# Values estimated by a neural network for possibly hypothetical materials

## ScAs (100) on a TiSi2 (111) [Fddd] substrate
ML-r2SCAN+rVV10 results
remark: this method failed a lab check
interfacial work of separation: 1.09 J m⁻²

## P41212 TeO2(101) on P4/mmm MnPt(001)
ML-r2SCAN+rVV10 results
remark: this method failed a lab check
interfacial work of separation: 2.21 J m⁻²

## Bi2Al4O9 (001) on a Tc (10-10) substrate
ML-r2SCAN+rVV10 results
remark: this method failed a lab check
interfacial work of separation: 1.91 J m⁻²

## GdVO4 (110) on a hexagonal MoTe2 (0001) substrate
ML-r2SCAN+rVV10 results
remark: this method failed a lab check
interfacial work of separation: 0.34 J m⁻²

## P63/mmc Zr3Al3C5(0001) on R3c BiAlO3(11-20)
ML-r2SCAN+rVV10 results
remark: this method failed a lab check
interfacial work of separation: 2.92 J m⁻²

## I-42d ZnSnAs2(110) on P4/nmm WO3(001)
ML-r2SCAN+rVV10 results
remark: this method failed a lab check
interfacial work of separation: 0.58 J m⁻²

## HfRu (111) on a Ca2Sn (100) substrate
ML-r2SCAN+rVV10 results
remark: this method failed a lab check
interfacial work of separation: 2.61 J m⁻²

## TiAl3 (101) on a Cu (111) substrate, fit 2
ML-r2SCAN+rVV10 results
remark: this method failed a lab check
interfacial work of separation: 3.35 J m⁻²

## NdSb (100) on a rhombohedral Al2O3 (01-12) substrate, fit 2
ML-r2SCAN+rVV10 results
remark: this method failed a lab check
interfacial work of separation: 0.81 J m⁻²

## P63/mmc MoS2(0001) on Fm-3m Na2Se(111)
ML-r2SCAN+rVV10 results
remark: this method failed a lab check
interfacial work of separation: 0.27 J m⁻²

## BeTe (110) on a ferroelectric orthorhombic ZrO2 (100) substrate
ML-r2SCAN+rVV10 results
remark: this method failed a lab check
interfacial work of separation: 1.01 J m⁻²

## PbBi2S4 (001) on an AlInP2 (112) [zincblende (110)] substrate
ML-r2SCAN+rVV10 results
remark: this method failed a lab check
interfacial work of separation: 0.79 J m⁻²

## BaPdS2 (110) on a Sb2Te3 (0001) substrate
ML-r2SCAN+rVV10 results
remark: this method failed a lab check
interfacial work of separation: 0.35 J m⁻²

## Ti2InN (0001) on a CaZrO3 (010) substrate, fit 4
ML-r2SCAN+rVV10 results
remark: this method failed a lab check
interfacial work of separation: 2.29 J m⁻²

## WN (0001) on a GdScO3 (001) substrate
ML-r2SCAN+rVV10 results
remark: this method failed a lab check
interfacial work of separation: 3.06 J m⁻²

## La2SiO5 (010) on a SrS (100) substrate
ML-r2SCAN+rVV10 results
remark: this method failed a lab check
interfacial work of separation: 0.69 J m⁻²